Surrogate-model predictions for real and hypothetical materials (not first-principles results):

ML-r²SCAN run on cubic V2GaSc in Fm-3m finished: maximum local magnetic moment = 2.14 μ_B
ML-r²SCAN run on MnGa6Hg4Se6 in I-42d finished: maximum local magnetic moment = 4.4 μ_B